Ag2CdSiS4 in Pmn2_1, no. 31 by ML-r2SCAN -> largest phonon DOS gap 101 cm⁻¹